{"compound": "ordered Au7In0.5Ga0.5", "space_group": "P4/mmm, #123", "method": "ML-r²SCAN", "650 nm reflectance [%]": 82.3}
{"compound": "CrIn2FeTe7Mo", "space_group": "P2_1/m, #11", "method": "ML-r2SCAN+rVV10", "650 nm reflectance [%]": 40.2}
{"compound": "La3Ta2As2Pb4", "space_group": "I4/mmm", "method": "ML-r²SCAN", "650 nm reflectance [%]": 48.5}
{"compound": "CdRh3Ga2", "space_group": "P6_3/mmc, #194", "method": "ML-r²SCAN", "650 nm reflectance [%]": 57.4}